Machine-learning estimates, not calculations

Compound & Method & Remark & W$_{sep}$ [J m⁻²] \\
\hline
α-GaF$_3$ (0001) grown on orthorhombic Li$_2$PdO$_2$ (001) & ML-estimated r2SCAN+rVV10 & - & 0.82 \\
Fm-3m AgBr(110) on F-43m AlAs(110) & ML-estimated r2SCAN+rVV10 & - & 1.13 \\
F-43m LuNiSb(110) on I-42d CuAlSe2(101) & ML-estimated r2SCAN+rVV10 & - & 1.47 \\
hexagonal Zr (10$\bar{1}$1) grown on orthorhombic BaAu$_2$P$_4$ (011) & ML-estimated r2SCAN+rVV10 & this method failed a lab check: work of separation & 2.93 \\